Output of a DFT surrogate for real and hypothetical materials.

ML-r²SCAN+U and HSE06 gives cubic Cr1 O7 V2 (No. 205) a maximum polar-mode LO frequency ω_LO of 1005 cm⁻¹. ML-DFT-r2SCAN gives rhombohedral B2 Ga1 La1 O6 (No. 148) a maximum polar-mode LO frequency ω_LO of 1390 cm⁻¹. ML-r²SCAN+U and HSE06 predicts that KIrH4 (P21/c) has a maximum polar-mode LO frequency ω_LO of 2142 cm⁻¹. ML-r²SCAN and r²SCAN+rVV10 predicts that InRbBr4 (P2/c) has a maximum polar-mode LO frequency ω_LO of 230 cm⁻¹. ML-DFT-r2SCAN predicts that rhombohedral Cr1 Mn1 O8 Rb3 (No. 160) has a maximum polar-mode LO frequency ω_LO of 1049 cm⁻¹. ML-r²SCAN and r²SCAN+rVV10 gives rhombohedral Sb1 Sc1 Se3 (No. 160) a maximum polar-mode LO frequency ω_LO of 291 cm⁻¹. ML-r²SCAN and r²SCAN+rVV10 predicts that monoclinic Bi2 La1 S3 Te3 Y1 (No. 15) has a maximum polar-mode LO frequency ω_LO of 293 cm⁻¹. ML-r²SCAN and r²SCAN+rVV10 gives cubic Br6 Cs2 Hf1 (No. 225) a maximum polar-mode LO frequency ω_LO of 219 cm⁻¹.